Predictions of a model fitted to DFT for possibly hypothetical materials (not first-principles results)

compound	theory	remark	n-type Schottky barrier height [eV]
SrH2(001) with a TbMg(100) overlayer, coincidence cell 3	ML-r²SCAN+rVV10 with HSE06 band edges	this method failed a lab check; 4f levels left out	0.70
ScAlN2(100) [wurtzite (11-20)] with a Zn(0001) overlayer	ML-r²SCAN+rVV10 with HSE06 band edges	this method failed a lab check	1.96
NdN(100) with a Mo(100) overlayer	ML-r²SCAN+rVV10 with HSE06 band edges	this method failed a lab check; 4f levels left out	-0.41
P63/mmc Re(10-10) on Cmc21 Zn2PN3(100)	ML-r²SCAN+rVV10 with HSE06 band edges	this method failed a lab check	2.03
AlN(10-10) with a Cr(100) overlayer	ML-r²SCAN+rVV10 with HSE06 band edges	this method failed a lab check	2.57
Sr3As14(010) (P21/c) with a RhSi(110) overlayer	ML-r²SCAN+rVV10 with HSE06 band edges	this method failed a lab check	0.90
RbLaS2(0001) with a Ta2C(0001) overlayer	ML-r²SCAN+rVV10 with HSE06 band edges	this method failed a lab check	3.13
Nd2O2S(0001) with a ZrMo2(110) overlayer	ML-r²SCAN+rVV10 with HSE06 band edges	this method failed a lab check; 4f levels left out	0.85
P63/mmc Zr(10-10) on Imma Zn2SnO4(100) [spinel (110)]	ML-r²SCAN+rVV10 with HSE06 band edges	this method failed a lab check	-0.26
KF(100) with a TiAl(110) overlayer	ML-r²SCAN+rVV10 with HSE06 band edges	this method failed a lab check	1.24
InPO4(010) with a Ta3S2(010) overlayer	ML-r²SCAN+rVV10 with HSE06 band edges	this method failed a lab check	0.80
cubic HfO2(110) with a LaRh2(100) overlayer	ML-r²SCAN+rVV10 with HSE06 band edges	this method failed a lab check	1.86
PbSe(100) with a Nb(111) overlayer	ML-r²SCAN+rVV10 with HSE06 band edges	this method failed a lab check	-0.12
MgBr2(0001) with a Ta(110) overlayer	ML-r²SCAN+rVV10 with HSE06 band edges	this method failed a lab check	1.31
SrHfO3(010) with a NbGe2(10-10) overlayer	ML-r²SCAN+rVV10 with HSE06 band edges	this method failed a lab check	1.90
KN3(100) with a Ca(111) overlayer	ML-r²SCAN+rVV10 with HSE06 band edges	this method failed a lab check	1.00
CdP2(100) with a Re(10-10) overlayer	ML-r²SCAN+rVV10 with HSE06 band edges	this method failed a lab check	0.96
V2O5(001) with a Hf3Si2(111) overlayer	ML-r²SCAN+rVV10 with HSE06 band edges	this method failed a lab check	0.22
Cmcm Pd3Te2(010) on Pm-3m BaSnO3(100), fit 3	ML-r²SCAN+rVV10 with HSE06 band edges	this method failed a lab check	0.32
P4/mmm FeNi(100) on Cmcm InVO4(001), fit 2	ML-r²SCAN+rVV10 with HSE06 band edges	this method failed a lab check	1.15
R-3m Ti5Al2C3(0001) on F-43m SiGe(110)	ML-r²SCAN+rVV10 with HSE06 band edges	this method failed a lab check	0.65
TlF(001) with a Ti5Si3(10-10) overlayer, coincidence cell 3	ML-r²SCAN+rVV10 with HSE06 band edges	this method failed a lab check	0.60
triclinic HfZrO4(001) [baddeleyite (001)] with a TiN(100) overlayer	ML-r²SCAN+rVV10 with HSE06 band edges	this method failed a lab check	1.04
Sm2O2S(01-11) with a TiSi(210) overlayer	ML-r²SCAN+rVV10 with HSE06 band edges	this method failed a lab check; 4f levels left out	1.20